Predictions of a model fitted to DFT for known or invented materials.

Calculations on H in an interstitial position (H$_\text{i}$) in Ba$_2$SiSe$_4$ (P2$_1$/m) (at the allowed chemical potentials that minimize its formation energy) with ML-r²SCAN+rVV10 with HSE06 band edges (remark: further charges may be stable) yield an E$_{form}$ at the VBM (q = -1) of 3.4 eV.

With ML-r²SCAN with HSE06 band edges, we obtain for Se vacancy in CdBeSe2 (Pna21) (in the growth that favours it most) (remark: further charges may be stable) an E$_{form}$ at the VBM (q = -1) of 4.5 eV.

With ML-r²SCAN+rVV10 with HSE06 band edges, we obtain for a Se vacancy (V$_\text{Se}$) in Cd$_3$HgSe$_4$ (P-43m) (at the allowed chemical potentials that minimize its formation energy) (remark: further charges may be stable) an E$_{form}$ at the VBM (q = -1) of 3.2 eV.

With ML-r²SCAN with HSE06 band edges, we obtain for an In-for-Tm substitution (In$_\text{Tm}$) in Tm$_2$Zr$_2$TeO$_9$ (Fd-3m) (at the allowed chemical potentials that minimize its formation energy) (remark: further charges may be stable) an E$_{form}$ at the VBM (q = -1) of 3.2 eV.

With ML-r²SCAN+rVV10 with HSE06 band edges, we obtain for a beryllium-on-silver antisite in tetragonal AgBe2AlTe4 (I-42m) (growth conditions giving the lowest defect formation energy) (remark: further charges may be stable) an E$_{form}$ at the VBM (q = -1) of 3.8 eV.

Calculations on N on Se's site in ZnHg2Se3 (Cc) (in the growth that favours it most) with ML-r²SCAN+rVV10 with HSE06 band edges (remark: further charges may be stable) yield an E$_{form}$ at the VBM (q = -1) of 4.0 eV.

With ML-r²SCAN with HSE06 band edges, we obtain for Cl on O's site in LuNbO4 (I41/a) (in the growth that favours it most) (remark: further charges may be stable) an E$_{form}$ at the VBM (q = -1) of 7.5 eV.

Calculations on a Si-for-Al substitution (Si$_\text{Al}$) in AuAlTe$_2$ (Ibam) (at the allowed chemical potentials that minimize its formation energy) with ML-r²SCAN+rVV10 with HSE06 band edges (remark: further charges may be stable) yield an E$_{form}$ at the VBM (q = -1) of 2.6 eV.

With ML-r²SCAN+rVV10 with HSE06 band edges, we obtain for a Mg-for-Al substitution (Mg$_\text{Al}$) in Cu$_2$Al$_2$Te$_3$O (C2) (at the allowed chemical potentials that minimize its formation energy) (remark: further charges may be stable) an E$_{form}$ at the VBM (q = -1) of 1.6 eV.

With ML-r²SCAN+rVV10 with HSE06 band edges, we obtain for Se on Zn's site in MgZn3Se4 (Pmn21) (in the growth that favours it most) (remark: further charges may be stable) an E$_{form}$ at the VBM (q = -1) of 3.6 eV.

With ML-r²SCAN with HSE06 band edges, we obtain for a Mn vacancy (V$_\text{Mn}$) in SrMn$_2$As$_2$ (Pnma) (at the allowed chemical potentials that minimize its formation energy) (remark: further charges may be stable) an E$_{form}$ at the VBM (q = -1) of 2.0 eV.

Calculations on a Mg-for-Y substitution (Mg$_\text{Y}$) in YBiS$_3$ (P2$_1$/m) (at the allowed chemical potentials that minimize its formation energy) with ML-r²SCAN+rVV10 with HSE06 band edges (remark: further charges may be stable) yield an E$_{form}$ at the VBM (q = -1) of 1.6 eV.

With ML-r²SCAN with HSE06 band edges, we obtain for a S-for-O substitution (S$_\text{O}$) in thorium oxytelluride (P4/nmm) (at the allowed chemical potentials that minimize its formation energy) (remark: further charges may be stable) an E$_{form}$ at the VBM (q = -1) of 3.4 eV.

With ML-r²SCAN+rVV10 with HSE06 band edges, we obtain for a Cl-for-Se substitution (Cl$_\text{Se}$) in indium monoselenide (R3m) (at the allowed chemical potentials that minimize its formation energy) (remark: further charges may be stable) an E$_{form}$ at the VBM (q = -1) of 2.3 eV.

Calculations on a Cl-for-Te substitution (Cl$_\text{Te}$) in cadmium telluride (P6$_3$mc) (at the allowed chemical potentials that minimize its formation energy) with ML-r²SCAN+rVV10 with HSE06 band edges (remark: further charges may be stable) yield an E$_{form}$ at the VBM (q = -1) of 2.9 eV.

With ML-r²SCAN+rVV10 with HSE06 band edges, we obtain for a Ni-for-W substitution (Ni$_\text{W}$) in WMoS$_4$ (Amm2) (at the allowed chemical potentials that minimize its formation energy) (remark: further charges may be stable) an E$_{form}$ at the VBM (q = -1) of 3.5 eV.

Calculations on a Zn-for-Te substitution (Zn$_\text{Te}$) in CsBa$_2$GaTe$_4$ (Pnma) (at the allowed chemical potentials that minimize its formation energy) with ML-r²SCAN+rVV10 with HSE06 band edges (remark: further charges may be stable) yield an E$_{form}$ at the VBM (q = -1) of 4.0 eV.

Calculations on C on N's site in GaLuN2 (P3m1) (in the growth that favours it most) with ML-r²SCAN with HSE06 band edges (remark: further charges may be stable) yield an E$_{form}$ at the VBM (q = -1) of 3.4 eV.

Calculations on a Si-for-P substitution (Si$_\text{P}$) in CdP$_{10}$ (Cmc2$_1$) (at the allowed chemical potentials that minimize its formation energy) with ML-r²SCAN with HSE06 band edges (remark: further charges may be stable) yield an E$_{form}$ at the VBM (q = -1) of 2.1 eV.

With ML-r²SCAN with HSE06 band edges, we obtain for interstitial H in ScF3 (R-3c) (in the growth that favours it most) (remark: further charges may be stable) an E$_{form}$ at the VBM (q = -1) of 9.2 eV.

With ML-r²SCAN with HSE06 band edges, we obtain for a Sn-for-Bi substitution (Sn$_\text{Bi}$) in Bi$_7$Ta$_3$O$_{18}$ (P1) (at the allowed chemical potentials that minimize its formation energy) (remark: further charges may be stable) an E$_{form}$ at the VBM (q = -1) of 3.4 eV.

Calculations on Al on Mg's site in Mg2BrI3 (R-3m) (in the growth that favours it most) with ML-r²SCAN+rVV10 with HSE06 band edges (remark: further charges may be stable) yield an E$_{form}$ at the VBM (q = -1) of 4.7 eV.

Calculations on H in an interstitial position (H$_\text{i}$) in lithium oxide (Pnma) (at the allowed chemical potentials that minimize its formation energy) with ML-r²SCAN with HSE06 band edges (remark: further charges may be stable) yield an E$_{form}$ at the VBM (q = -1) of 6.7 eV.

Calculations on Sn vacancy in SnGaS4 (P-1) (in the growth that favours it most) with ML-r²SCAN+rVV10 with HSE06 band edges (remark: further charges may be stable) yield an E$_{form}$ at the VBM (q = -1) of 2.9 eV.

Calculations on interstitial F (F$_\text{i}$) in TeSnF$_6$ (P2/c) (at the allowed chemical potentials that minimize its formation energy) with ML-r²SCAN+rVV10 with HSE06 band edges (remark: further charges may be stable) yield an E$_{form}$ at the VBM (q = -1) of 2.7 eV.

With ML-r²SCAN with HSE06 band edges, we obtain for a P-for-S substitution (P$_\text{S}$) in CuGaSeS (I2$_1$2$_1$2$_1$) (at the allowed chemical potentials that minimize its formation energy) (remark: further charges may be stable) an E$_{form}$ at the VBM (q = -1) of 1.4 eV.

Calculations on a Mg-for-Al substitution (Mg$_\text{Al}$) in Al$_2$AsP (R3m) (at the allowed chemical potentials that minimize its formation energy) with ML-r²SCAN with HSE06 band edges (remark: further charges may be stable) yield an E$_{form}$ at the VBM (q = -1) of 1.6 eV.

With ML-r²SCAN with HSE06 band edges, we obtain for a Ge-for-Si substitution (Ge$_\text{Si}$) in benitoite-type BaSi$_4$O$_9$ (at the allowed chemical potentials that minimize its formation energy) (remark: further charges may be stable) an E$_{form}$ at the VBM (q = -1) of 5.9 eV.

With ML-r²SCAN with HSE06 band edges, we obtain for a P-for-Se substitution (P$_\text{Se}$) in BiRhSe (P2$_1$3) (at the allowed chemical potentials that minimize its formation energy) (remark: further charges may be stable) an E$_{form}$ at the VBM (q = -1) of 1.3 eV.

Calculations on Tb on Ca's site in Ca2MgAs2 (Cmc21) (in the growth that favours it most) with ML-r²SCAN+rVV10 with HSE06 band edges (remark: further charges may be stable) yield an E$_{form}$ at the VBM (q = -1) of 3.4 eV.

With ML-r²SCAN with HSE06 band edges, we obtain for O vacancy in LiAcUO5 (C2/c) (in the growth that favours it most) (remark: further charges may be stable) an E$_{form}$ at the VBM (q = -1) of 5.6 eV.

Calculations on a F-for-S substitution (F$_\text{S}$) in tungsten disulfide (P6$_3$/mmc) (at the allowed chemical potentials that minimize its formation energy) with ML-r²SCAN+rVV10 with HSE06 band edges (remark: further charges may be stable) yield an E$_{form}$ at the VBM (q = -1) of 3.2 eV.